Machine-learning estimates for possibly hypothetical materials:

[ML-r2SCAN] AlCo2K2 in C2/m, monoclinic: C11 = 37 GPa
[ML-r2SCAN] ordered BeZn1.5Cd1.5Se4 in Cc, monoclinic: gap to the next-higher conduction band = 0.96 eV